La12Sc3ZnSi3 in P-1
functional: ML-DFT (r2SCAN)
ε_2^inter(3 eV): 10.5

Sc6InSeS3 in Cmcm
functional: ML-DFT (r2SCAN)
ε_2^inter(3 eV): 6.12